Machine-learning estimates, not calculations

P3̄m1 SrMg₂N₂(0001) with a P4₂/mnm MgF₂(100) overlayer / ML-estimated r2SCAN+rVV10 / work of separation 0.67 J/m2
R32 Ni3S2(21-31) on Pnnm CaBr2(010) / ML-estimated r2SCAN+rVV10 (remark: this method failed a lab check: work of separation) / work of separation 0.31 J/m2
P3121 IrGe4(10-10) on P21/m HfTe3(001) / ML-estimated r2SCAN+rVV10 / work of separation 0.92 J/m2
Pm-3m NdHg(110) on F-43m BeS(110) / ML-estimated r2SCAN+rVV10 (remark: this method failed a lab check: work of separation) / work of separation 0.98 J/m2